Crystal; Space group; System; Method; Remark; E(+1/0) - E_VBM [eV]
orthorhombic tungstic oxide (WO3); Pnma; hydrogen at an interstitial site (H_i); ML-r2SCAN+rVV10 with HSE06 band edges; further charges may be stable; 2.88